non-crystalline Sn$_{19.2}$Ga$_{6.1}$Al$_{5.4}$In$_{5.4}$O$_{63.8}$ by ML-r2SCAN+rVV10 (remark: a learned potential made the glass) => formation energy -2.0 eV per atom
MgGa$_{2}$ on an AlN (10-10) substrate by ML-r2SCAN with HSE06 band edges (remark: this method failed a lab check) => n-type Schottky barrier height 2.5 eV